P-6m2 LiPd(10-10) on I-42d CuGaSe2(101) by ML-r2SCAN+rVV10 (remark: this method failed a lab check) -> work of separation (WoS) 1.61 J/m²
Fm-3m PbTe(110) on R-3m RbSmO2(10-14) by ML-r2SCAN+rVV10 (remark: this method failed a lab check) -> work of separation (WoS) 0.49 J/m²
NaI(100) on KDyS2(10-11) by ML-r2SCAN+rVV10 (remark: this method failed a lab check) -> work of separation (WoS) 0.31 J/m²
AgLaOS(001) on WSe2(0001), fit 2 by ML-r2SCAN+rVV10 (remark: this method failed a lab check) -> work of separation (WoS) 0.64 J/m²
NaAlF4(010) on Ca3BN3(110) by ML-r2SCAN+rVV10 (remark: this method failed a lab check) -> work of separation (WoS) 0.56 J/m²
PdAs2(111) on KDyS2(10-11) by ML-r2SCAN+rVV10 (remark: this method failed a lab check) -> work of separation (WoS) 0.80 J/m²
CaI2(0001) on AlInN2(110) [wurtzite (10-10)], fit 2 by ML-r2SCAN+rVV10 (remark: this method failed a lab check) -> work of separation (WoS) 0.30 J/m²
TiAl3(112) on Cu(100), fit 4 by ML-r2SCAN+rVV10 (remark: this method failed a lab check) -> work of separation (WoS) 3.30 J/m²